# Estimates from a network trained on simulations for real and hypothetical materials (not simulated directly)

Calculations on Pd₂B(101) (Pnnm) on top of Ir₄Si₅(001) (P2₁/m), coincidence cell 4 with ML-r2SCAN+rVV10 (remark: this method failed a lab check) yield a work per unit area to separate the interface into two free surfaces of 3.08 J/m².
With ML-r2SCAN+rVV10, we obtain for Cs₂P₃(111) (Fmmm) on top of WSe₂(0001) (P6₃/mmc) (remark: this method failed a lab check) a work per unit area to separate the interface into two free surfaces of 0.24 J/m².
Calculations on NaScO₂(10-14) (R-3m) on top of SnO₂(110) (P4₂/mnm) with ML-r2SCAN+rVV10 (remark: this method failed a lab check) yield a work per unit area to separate the interface into two free surfaces of 1.12 J/m².
With ML-r2SCAN+rVV10, we obtain for BiOBr(001) (P4/nmm) on top of Ca₃BiN(100) (Pm-3m), coincidence cell 2 (remark: this method failed a lab check) a work per unit area to separate the interface into two free surfaces of 0.52 J/m².
With ML-r2SCAN+rVV10, we obtain for MnAs(10-10) (P6₃/mmc) on top of Bi₄Te₃(01-15) (R-3m) (remark: this method failed a lab check) a work per unit area to separate the interface into two free surfaces of 0.78 J/m².
With ML-r2SCAN+rVV10, we obtain for TiC(100) (Fm-3m) on top of SnSe(100) (Pnma) (remark: this method failed a lab check) a work per unit area to separate the interface into two free surfaces of 0.66 J/m².
With ML-r2SCAN+rVV10, we obtain for P-3m1 Sm2O2S(01-11) on I4/mmm K2HgO2(001) (remark: this method failed a lab check) a work per unit area to separate the interface into two free surfaces of 0.41 J/m².
Calculations on NbB₂(10-11) (P6/mmm) on top of RbAlF₄(001) (P4/mbm) with ML-r2SCAN+rVV10 (remark: this method failed a lab check) yield a work per unit area to separate the interface into two free surfaces of 0.22 J/m².
Calculations on I4mm Pb2ZrTiO6(110) [perovskite (100)] on Fd-3m Ge(110) with ML-r2SCAN+rVV10 (remark: this method failed a lab check) yield a work per unit area to separate the interface into two free surfaces of 0.88 J/m².
With ML-r2SCAN+rVV10, we obtain for Fm-3m Al(111) on Imm2 Cu2SnTe3(010) (remark: this method failed a lab check) a work per unit area to separate the interface into two free surfaces of 0.79 J/m².
With ML-r2SCAN+rVV10, we obtain for TaAs(001) (I4₁md) on top of Ca₃WO₆(001) (P2₁/c) (remark: this method failed a lab check) a work per unit area to separate the interface into two free surfaces of 2.47 J/m².
Calculations on Zr(10-10) (P6₃/mmc) on top of ZrS₂(0001) (P-3m1) with ML-r2SCAN+rVV10 (remark: this method failed a lab check) yield a work per unit area to separate the interface into two free surfaces of 2.48 J/m².